Provenance: each value below was estimated by a machine-learned model emulating the named method, and none was calculated or measured. Some random noise has been added.

The estimated r2SCAN prediction for the interfacial dopant segregation energy of a single Cr interstitial at the interface of Si(001) with an overlayer of TiRu (remark: an idealized interface) is about -2.6 eV.
We report the estimated HSE06 total neutral-cluster binding energy for a monovacancy with two Al and one Bi substituted in its first shell in Ge (Fd-3m) as 2.6 eV.
What does estimated HSE06 give for the neutral-state binding energy of the first-neighbour pair formed by the P-on-Si substitution and the Ti_i defect in 3C-SiC? about 0.78 eV.
Method: estimated HSE06; property: neutral-pair binding energy; structure: the 1NN complex of an interstitial B atom with the Cu_Mo substitutional defect in MoS2 (P63/mmc); value: about 3.25 eV.
With estimated r2SCAN, the segregation energy (final minus initial energy as the dopant leaves the semiconductor interior for the best interface site) for an interstitial Pt atom sitting between the Au film and the Si(111) surface (remark: an idealized interface) is -1.28 eV.
The entry for the interface between Ni(001) and MgTiO3(10-14) (ilmenite structure) containing 0.25 ML of C (remark: this method failed a lab check: a work of adhesion's change between two substrates) records the estimated r2SCAN+rVV10 work of separation (relaxed separated slabs minus the joined interface, per unit area, with the impurity on its preferred side) as about 1.14 J/m².
